The numbers that follow are not calculations or measurements: all are machine-learned estimates of what the specified method would give. Some random noise has been added.

Note on germanium containing one silver atom in an interstitial position attached to the vacancy-dopant cluster BeV: capture energy (drop in energy on adding one neutral interstitial to the neutral cluster) with ML-predicted HSE06 is about 3.5 eV.
Density functional theory with ML-predicted HSE06 puts the sequential binding energy (energy with which the preformed neutral cluster holds one further neutral interstitial) for a complex of one vacancy and three Zn on adjoining lattice sites in germanium with the ruthenium interstitial attached at 2.7 eV.
With exchange and correlation described by ML-predicted HSE06, the binding energy of the added interstitial for an interstitial chromium atom trapped by the vacancy-centred Se3V cluster in germanium (Ge) (remark: all defects neutral) is 1.60 eV.
At the ML-predicted r²SCAN level, the best-site segregation energy (interface minus semiconductor interior) for the bismuth-on-Si substitution at the Ta₂Si (CuAl2 type)/Si(001) interface (remark: an idealized interface) is about -1.0 eV.
The value we adopt for the ML-predicted r²SCAN relaxed work of adhesion of the Sc(0001)-on-CrB-structured VB(111) interface carrying 8.0 sulfur atoms per square nanometre (remark: not checked against measurements) is 0.8 J/m2.
Modelling a complex of a substitutional sodium impurity and a substitutional titanium impurity in α-germanium with ML-predicted HSE06, one finds that the complex binding energy (neutral defects, energy cost of separating the pair) is 2.0 eV.
For the Cd_Zn–N_S complex in zincblende ZnS, the binding energy Eb (isolated defects minus complex) for neutral pair from neutral constituents expected from ML-predicted HSE06 is 1.4 eV.
